According to ML-HSE06, ZrOTe (P4/nmm, no. 129) (remark: without LO-TO splitting) has a top optical phonon of 561 cm⁻¹.
At the ML-r²SCAN+U level, MnS3O9 (Cc, no. 9) (remark: without LO-TO splitting) shows a top optical phonon of 1313 cm⁻¹.